Output of a DFT surrogate:

crystal  space group  system  method  remark  result
Ti(0001)/rhombohedral trifluoride-type AlF$_{3}$(11$\bar{2}$0) stack  -  -  ML-r²SCAN+rVV10 with HSE06 band edges  -  n-SBH 3.15 eV
Zr3W on amorphous SiO2  -  -  ML-r²SCAN  a learned potential made the glass; this method failed a lab check  EWF 3.60 eV
Sr$_{3}$Ga$_{2}$Al$_{4}$  C2/m  -  ML-r²SCAN  -  predicted bandgap energy 0.00 eV
YZrAl$_{6}$Zn$_{6}$  P4/nbm  -  ML-r²SCAN  -  predicted bandgap energy 0.00 eV
GeF$_{2}$  P2$_{1}$2$_{1}$2$_{1}$  -  ML-r²SCAN  -  r2SCAN high-frequency relative permittivity 2.99
largely disordered NiPb gate electrode on a-ZrO$_{2}$  -  -  ML-r²SCAN  a learned potential made the glass; this method failed a lab check  EWF 4.12 eV
a-Ge$_{0.19}$As$_{0.26}$Te$_{0.15}$Se$_{0.4}$  -  -  an ML model of a learned potential  -  mass density (ρ) 4.47 g/cm3
RbZr$_{4}$O$_{8}$  R$\bar{3}$m  (01$\bar{1}$8) face  ML-r²SCAN+rVV10  -  surface energy per unit area 0.72 J m-2
Re(0001)/rock salt-type SrO(001) stack  -  -  ML-r²SCAN+rVV10 with HSE06 band edges  -  n-SBH 2.03 eV
Cu3Re2Sn3P5  P-31m  -  ML-r²SCAN  -  incompressibility 110 GPa
Sr3MnH7  P4/mbm  -  ML-r²SCAN  -  electron band mass 1.63 m0
Ba$_{4}$NiAu$_{3}$  Cmcm  -  ML-r²SCAN  -  free-carrier plasma frequency 2.67 eV
Tl$_{2}$TiO$_{3}$  Cmcm  (130) face  ML-r²SCAN  -  ionisation energy 5.19 eV
MoGaSb  Cm  -  ML-r²SCAN  -  shear modulus μ 92 GPa
Hf5MgSc12N13  Immm  -  ML-r²SCAN  -  free-carrier plasma frequency 3.08 eV
BaCo2(PS4)2  R-3  -  ML-r²SCAN+U  without LO-TO splitting  highest phonon wavenumber at q = 0 (without LO–TO splitting) 588 cm^-1
P42/nmc Zn3P2(001) on Pnma SnS(100)  -  -  ML-r²SCAN+rVV10 with HSE06 band edges  -  valence-band offset (Zn$_{3}$P$_{2}$ minus SnS) 0.81 eV
1L-PdSe$_{2}$ on a Cu(110) electrode  -  -  ML-r²SCAN+rVV10  -  ideal work of separation (unrelaxed) 1.90 J m-2
Hf$_{2}$ZrTiMoC$_{5}$  I4/mmm  -  ML-r²SCAN  -  incompressibility 267 GPa
Sc$_{2}$(SiN$_{2}$)$_{3}$  R$\bar{3}$c  N vacancy defect (Vac$_{\mathrm{N}}$)  ML-DD-RSH-CAM  further charges may be stable  (0/+1) charge transition level above the VBM 3.70 eV
Re(0001)/Ga$_{2}$O$_{3}$(01$\bar{1}$2) (corundum type) stack  -  -  ML-r²SCAN+rVV10 with HSE06 band edges  -  n-SBH 1.29 eV
Rb$_{3}$Li$_{4}$Ag$_{3}$Te$_{2}$Se$_{3}$  C2  -  ML-GGA-PBEsol  -  incompressibility 26.4 GPa
Cu5Ga2S7  C2  (010) surface  ML-RPBE  -  O adsorption energy (RPBE) 1.76 eV
amorphous In56La22Al22 oxide  -  -  ML-r²SCAN+rVV10  a learned potential made the glass  formation energy E$_{f}$ -2.54 eV/atom
Ba9As2Se6  C2/m  -  ML-HSE  -  predicted bandgap energy 1.41 eV
AgCuZnSiSe$_{4}$  I$\bar{4}$  (100) face  ML-r²SCAN+rVV10  -  surface energy per unit area 0.64 J m-2
Al$_{0.41}$Co$_{0.4}$Cu$_{0.19}$ amorphous alloy  -  -  ML-r²SCAN  a learned potential made the glass  mass density (ρ) 6.29 g/cm3
Mg$_{0.4}$Zr$_{0.25}$W$_{0.19}$Co$_{0.16}$ amorphous alloy  -  -  ML-r²SCAN  a learned potential made the glass  formation energy E$_{f}$ 0.18 eV/atom
C$_{14}$H$_{13}$N$_{5}$O$_{5}$  P$\bar{1}$  N vacancy (Vac$_{\mathrm{N}}$) diffusion, ion charge: 2, path: the easiest  ML-HSE06 on a learned potential's paths  -  migration energy barrier 1.07 eV
Ca$_{2}$ZnAl$_{2}$  Immm  -  ML-r²SCAN  -  free-carrier plasma frequency 4.38 eV
K$_{3}$Np$_{2}$NbN$_{6}$  P$\bar{1}$  -  ML-HSE  -  predicted bandgap energy 1.94 eV
Mg2Hg  R-3m  -  ML-r²SCAN+rVV10  -  formation energy per atom -0.16 eV/atom